Machine-learning estimates, not calculations

1. 4H-SiC, H_i-Ni_i pair: ML-estimated HSE06 equilibrium binding energy at the valence band's top -0.36 eV
2. polar orthorhombic HfO2, Fe interstitial beside N on the O site: ML-predicted HSE06 (remark: shallow levels aren't counted) E(+1/0) − E_VBM 3.3 eV